Properties predicted by machine learning for known or invented materials (not simulated directly).

Formula & Symmetry & Theory & Result \\
\hline
Ca3 Co1 Ir1 O6 & C2/c, monoclinic & ML-r2SCAN+rVV10 & bulk modulus 129 GPa \\
Ba1 Na2 S2 & P-3m1, trigonal & ML-GW (G₀W₀@r2SCAN) & predicted electronic band gap 4.69 eV \\